Surrogate-model predictions for possibly hypothetical materials (not simulated directly).

Compound; Symmetry; Method; Reflectance below the gap
triclinic BiNpMgLi₃KTe₃; P1̄; ML-r2SCAN and r2SCAN+rVV10; 0.19
tetragonal Cu₂LaYO₂Se₂; P4mm; ML-hybrid DFT (HSE06); 0.19